The following values are all machine-learning estimates of the named functional's results, rather than calculations or measurements. Some random noise has been added.

In this work, the best-site segregation energy (interface minus semiconductor interior) for Bi on a host lattice site at the interface of Ge(110) with an overlayer of Yb (remark: an idealized interface) at the estimated DFT (r2SCAN) level is -2.48 eV.
For one Sb atom in place of a host Si atom at the plane of contact between HfSi and SiGe(100) (remark: an idealized interface), we find the estimated DFT (r2SCAN) bulk-to-interface segregation energy to be -0.7 eV.
The estimated hybrid DFT (HSE06) prediction for the incremental binding energy (separate cluster and interstitial minus the combined complex, all neutral) of the complex formed when Cl at an interstitial site joins a monovacancy with two Sb substituted in its first shell in diamond-cubic Ge (Fd-3m) is 2.81 eV.
The relaxed adhesion energy (work per area to split the interface, minimized over which surface keeps the impurity) that estimated DFT (r2SCAN) assigns to the Pt(111)-on-corundum-structured Al2O3(0001) interface carrying 5.1 atoms of B per square nanometre (remark: not checked against measurements) is about 2.04 J m-2.
Estimated DFT (r2SCAN) predicts the segregation energy (negative when the best interface site is more stable than a site inside the semiconductor) for one Zn atom in an interstitial position at the interface that Si(100) forms with a-Y0.8Al0.2O1.5 (remark: an idealized interface; a learned potential made the glass) to be -1.0 eV.
